About these data: all values are estimated by a machine-learned model of the named method and are neither calculated nor measured. Some random noise has been added.

Property: impurity-modified work of separation; system: Al (001) on Mo2C (110) with Si at 0.19 monolayer coverage between them (remark: not checked against measurements); surrogate r2SCAN meta-GGA value: 2.74 J/m2.
If surrogate r2SCAN+rVV10 is used for the W (110)/Y2SiO5 (-111) stack with H at a dose of 9.2e14 cm^-2 between the layers (remark: this method failed a lab check: a work of adhesion's change between two substrates), the resulting relaxed work of separation is 1.0 J/m2.
At the surrogate r2SCAN+rVV10 level, the work of adhesion (energy per area to part the interface into relaxed surfaces, leaving the impurity where the energy is lower) for Ag (001) on tetragonal zirconia-type ZrO2 (101) with an amount of B equivalent to 1.07 ML where the two meet (remark: this method failed a lab check: a work of adhesion's change between two substrates) is 1.1 J/m2.
System: Al (001)/ReB2 (10-10) with 7.7 atoms of C per square nanometre between film and substrate (remark: not checked against measurements); functional: surrogate r2SCAN meta-GGA; work of separation (relaxed separated slabs minus the joined interface, per unit area, with the impurity on its preferred side): 2.7 J/m2.
